Estimates, from a fitted model

For each compound: ML-estimated characteristic Debye temperature [K]; ML-estimated bulk modulus [GPa]; ML-estimated melting point [K]; ML-estimated thermal conductivity [W m⁻¹ K⁻¹]; ML-estimated volume per atom [Å³ per atom]
Zr0.94Ca0.06Tl0.935 (space group Fm-3m): 242 90 1632 15 22.5
CsC18Cl19: 191 10 540 2.1 19.75
ScFe13: 446 150 1590 24 12.58
Ba11O3Sc6: 148 21 1064 0.9 37.8
Re3Si7: 554 220 2018 40 12.87
SnPtFe: 221 140 1324 19 18.13
Sc3I2Br11: 132 13 728 1.0 33.3
Fe0.954V3.816Te4 (space group #87): 226 48 1347 1.9 20.7
Dy2GdAsO6: 367 130 1873 1.7 13.85
SnTaSe5: 182 32 1133 1.3 24.8
K2Re4SbO14: 271 51 1040 1.8 14.95
Gd4FeAg: 173 48 1023 3.0 26.7
DyAl2Ge2: 311 80 1318 32 20.6
MnFe7: 440 140 1613 37 12.06
Dy3CoC: 239 79 1416 2.1 21.3
Eu2MgGeSe5: 216 44 1352 1.2 26.2